Rough figures, taken from calculations and perturbed at random

baddeleyite-type HfO2, Lu on Hf's site next to N on O's site
functional: approximate HSE06
remark: the host may rearrange around Lu_Hf–N_O(+5); Lu_Hf–N_O(+5) may not be converged; N_O(+5) may not be converged
energy released by the reaction Lu_Hf(0) + N_O(+5) → Lu_Hf–N_O(+5): 1.06 eV

α-GaN, first-neighbour pair formed by one In atom in place of a host Ga atom and the S-on-N substitution
functional: approximate HSE06
complex binding energy with E_F at the conduction band's bottom: -0.37 eV

monoclinic ZrO2 in P21/c, Al_Zr-N_O pair
functional: approximate HSE06
remark: the host may rearrange around N_O(+3)
binding energy (positive if they attract) (Al_Zr(-1) + N_O(+3) → Al_Zr–N_O(+2)): 2.57 eV